Task: estimate the ML-r2SCAN+rVV10 with HSE06 band edges result for P on Se's site in ScSiSe3 (R-3) (in the growth that favours it most) (remark: further charges may be stable).
Answer: energy of defect formation with the Fermi level at the gap centre 1.76 eV

Q: What does ML-r2SCAN+rVV10 give for the Ge_S + S_Ge antisite pair in GeS (P6₃/mmc) (charge: 0)?
A: The defect formation energy E_form of a closely spaced antisite pair is 2.20 eV.

Task: estimate the ML-DFT-HSE06 result for Y₃CrTe₆ (R3̄).
Answer: electronic part of the relative permittivity (εel) 9.7

Q: What does ML-r2SCAN+rVV10 with HSE06 band edges give for R-3m BaGeF6(01-12) on P4/nmm NdOBr(001) (remark: 4f levels left out)?
A: The valence band lineup (BaGeF₆ measured from NdOBr) is -3.01 eV.

Q: What does ML-r2SCAN+rVV10 give for a-SiCN:H (23 at.% Si, 43 at.% C, 12 at.% N and 22 at.% H, 2.474 g/cm3) (remark: a learned potential made the glass)?
A: The E_form is 0.00 eV atom⁻¹.

Q: What does ML-r2SCAN+rVV10 with HSE06 band edges give for an interstitial Ag atom in Sr₃Si₂As₄ (C2/c) (in the growth limit that most favours this defect) (remark: further charges may be stable)?
A: The energy of defect formation with the Fermi level at the gap centre is 1.10 eV.

Q: What does an ML model of the study of adsorption in HSE06+D4 (starting from r2SCAN's structures) give for the ordered Ta₀.₂Nb₀.₈Ir(100) surface (P4/mmm)?
A: The E_ads of CH₃ (HSE06+D4) is -0.22 eV.

Q: What does ML-r2SCAN+rVV10 give for amorphous In72Sn19W6Mg3 oxide (remark: a learned potential made the glass)?
A: The gravimetric density is 6.80 g/cm3.

Task: estimate the ML-DFT-r2SCAN result for the V₃Sb/InAs (100) interface.
Answer: interfacial energy per unit area (γ_int) 0.77 J/m2

Task: estimate the ML-DFT-r2SCAN result for the (100) surface of Ca6Pd5 (I4/mmm).
Answer: surface energy σ 0.75 J/m2

Q: What does ML-r2SCAN+rVV10 give for the Ti₂N (101)–Pt₃Sn (111) interface (remark: this method failed a lab check)?
A: The interface separation energy is 3.62 J/m2.

Task: estimate the ML-DFT-HSE06 result for the Cu₂HfSeS₂(110) surface (C2/m) (from the bulk band edges).
Answer: ionization potential (IP) 5.64 eV

Task: estimate the ML-DFT-r2SCAN result for tungsten dissolved at low concentration in bcc Nb.
Answer: dissolution energy from the elemental solute -0.05 eV

Task: estimate the ML-DFT-r2SCAN result for the ZrCu₅/AlN (0001̄) interface.
Answer: interfacial energy per unit area (γ_int) 1.71 J/m2

Task: estimate the ML-DFT-r2SCAN result for Ca₁₃ScCo₆Cu (Im3̄).
Answer: estimated band gap 0.00 eV

Task: estimate the ML-r2SCAN+rVV10 with HSE06 band edges result for cubic BeSe (110) deposited on tetragonal La₂Pd₂O₅ (100).
Answer: valence band lineup (BeSe measured from La₂Pd₂O₅) 0.85 eV

Task: estimate the ML-r2SCAN+rVV10 with HSE06 band edges result for 1L-ZrSe₃ supported on ZrTe₂ (remark: this method failed a lab check).
Answer: Schottky barrier height for electrons 0.45 eV

Q: What does ML-DFT-r2SCAN give for Tc dissolved in Co (hcp) at 650 K?
A: The grain boundary segregation free energy is -0.22 eV.

Q: What does ML-DFT-r2SCAN give for the Ga_Cu + Cu_Ga antisite pair in LaCuGa (Pnma) (charge: 0)?
A: The defect formation energy E_form of a closely spaced antisite pair is 0.25 eV.

Q: What does ML-DFT-PBEsol give for Ta₂GaSnPt₂ (P6̄2m)?
A: The electrical resistivity at 300 K is 100 uOhm cm.

Task: estimate the ML-r2SCAN+rVV10 with HSE06 band edges result for a vacant Te site in Ga₄SiSb₂Te (I4̄2m) (in the growth limit that most favours this defect) (remark: further charges may be stable).
Answer: energy of defect formation with the Fermi level at the gap centre 2.41 eV

Q: What does ML-DFT-HSE06 give for the CsNi₂CoO₆(101̄1) surface (P3̄1m) (from the bulk band edges)?
A: The ionization potential (IP) is 6.64 eV.

Q: What does ML-DFT-HSE06 give for the Be₃Ge₂B₆O₁₆(110) surface (P1̄) (from the bulk band edges)?
A: The ionization potential (IP) is 9.20 eV.

Task: estimate the ML model of a learned potential result for a-GaGeSe (atomic ratio Ga:Ge:Se = 21:19:60).
Answer: specific mass 4.52 g/cm3